Estimated by a model fitted to DFT

Within ML-r2SCAN+rVV10, an As2O5(100) (P212121)/CoO(100) (Fm-3m) junction is found to have a work of separation of 1.35 J/m².

Within ML-r2SCAN+rVV10, Cr(110) deposited on LaScO3(001) (remark: this method failed a lab check: a work of adhesion's change between two substrates) is found to have a work of separation of 2.1 J/m².

Within ML-r2SCAN+rVV10, a Cu3Au(111) (Pm-3m)/AlSb(100) (F-43m) junction (remark: this method failed a lab check: work of separation) is found to have a work of separation of 1.61 J/m².

Within ML-r2SCAN+rVV10, I41/amd HfSiO4(100) on Fm-3m NaBr(110) is found to have a work of separation of 0.93 J/m².